YPdZn2 (space group P4/mmm) was studied in ML-r2SCAN meta-GGA, where its intraband plasma frequency equals 5.3 eV.

Within ML-r2SCAN+rVV10 with HSE06 band edges, single-layer MoSSe (S side down) supported on Al (110) (remark: this method failed a lab check) is found to have a Schottky barrier height for electrons of 0.3 eV.

melt-quenched amorphous Ga26Sb22Te31Se21 (at.%) was studied in ML-r2SCAN+D3 (remark: a learned potential made the glass), where its form. energy equals -0.3 eV atom⁻¹.

Within ML-r2SCAN+rVV10, a neutral Bi vacancy in Bi4As2Se3 (space group P-3m1) (Bi-rich) is found to have a defect formation energy of 2.0 eV.

monoclinic CdTe2S2 (space group #12) was studied in ML-r2SCAN+rVV10, where its intraband plasma frequency equals 1.8 eV.

melt-quenched amorphous ZrO2–TiO2–Al2O3–SiO2 (48.9 mol% ZrO2, 22.2 mol% TiO2, 11.1 mol% Al2O3, 17.8 mol% SiO2) was studied in ML-r2SCAN meta-GGA (remark: a learned potential made the glass), where its static dielectric constant ε0 equals 16.

orthorhombic C16H9ClO4 (space group #55) was studied in ML-HSE06 hybrid DFT, where its ε_inf equals 3.1.

Within an ML model of the study of a defect (r2SCAN, against HSE06's band edges, with one trapped carrier's self-interaction removed), the Mg_{i} defect in monoclinic YTaO4 (space group #15) (remark: further charges may be stable) is found to have a defect formation enthalpy at mid-gap EF under the growth conditions most favourable to the defect of 0.1 eV.

Within ML-r2SCAN+D4, tetragonal Li8Cr3Si6F6 (space group #139) is found to have a heat of formation of -1.7 eV atom⁻¹.

Within ML-r2SCAN meta-GGA, tetragonal OsCo2Ge (space group #141) is found to have an electron-phonon resistivity at 300 K of 46 micro-ohm cm.

Within ML-r2SCAN+rVV10, melt-quenched amorphous Si19Se30S51 (at.%) (remark: a learned potential made the glass) is found to have a density ρ of 2.6 g/cm3.

Within ML-r2SCAN meta-GGA, melt-quenched amorphous Y2O3–Nb2O5–ZrO2–SiO2 (36.4 mol% Y2O3, 15.2 mol% Nb2O5, 27.3 mol% ZrO2, 21.2 mol% SiO2) (remark: a learned potential made the glass) is found to have a static dielectric constant ε0 of 19.